Surrogate-model predictions

At the ML-predicted r2SCAN+rVV10 level, PtSb(10-10) (P6$_3$/mmc) on SrSn(010) (Cmcm) shows a W$_{sep}$ of 1.07 J m-2.
At the ML-predicted r2SCAN+rVV10 level, MgTiO$_3$(0001) (R-3) on ZnCr$_2$O$_4$(100) (Fd-3m) shows a W$_{sep}$ of 2.17 J m-2.
According to ML-predicted r2SCAN+rVV10, PdSb$_2$(111) (Pa-3) on TiSe$_2$(0001) (P-3m1) has a W$_{sep}$ of 0.93 J m-2.
At the ML-predicted r2SCAN+rVV10 level, Ti$_2$C(100) (Fd-3m) on CuAl(001) (C2/m) shows a W$_{sep}$ of 2.96 J m-2.
According to ML-predicted r2SCAN+rVV10, PbI$_2$(0001) (P6$_3$mc) [4H polytype] on Sm$_2$O$_2$Se(01-11) (P-3m1) has a W$_{sep}$ of 0.16 J m-2.
At the ML-predicted r2SCAN+rVV10 level, Sr$_3$Ti$_2$O$_7$(001) (I4/mmm) on TlInS$_2$(10-10) (P6$_3$/mmc) shows a W$_{sep}$ of 0.55 J m-2.
According to ML-predicted r2SCAN+rVV10, Au(001) on TiO2(100) (rutile structure) (remark: this method failed a lab check: a work of adhesion's change between two substrates) has a W$_{sep}$ of 0.5 J m-2.
At the ML-predicted r2SCAN+rVV10 level, Fd-3m Si(111) on I41/amd ZrSiO4(100) shows a W$_{sep}$ of 1.35 J m-2.
At the ML-predicted r2SCAN+rVV10 level, Pnma Ni2Ge(101) on P63/m Sr3GaN3(10-11) (remark: this method failed a lab check: work of separation) shows a W$_{sep}$ of 1.55 J m-2.
At the ML-predicted r2SCAN+rVV10 level, CuZn(110) on Li2SiO3(100) (lithium metasilicate structure) (remark: this method failed a lab check: a work of adhesion's change between two substrates) shows a W$_{sep}$ of 0.52 J m-2.
At the ML-predicted r2SCAN+rVV10 level, Ti$_3$AlC(100) (Pm-3m) on ScAl$_3$(111) (Pm-3m) shows a W$_{sep}$ of 2.81 J m-2.
According to ML-predicted r2SCAN+rVV10, NbO(100) (Pm-3m) on AuSn$_4$(010) (Ccce) has a W$_{sep}$ of 2.06 J m-2.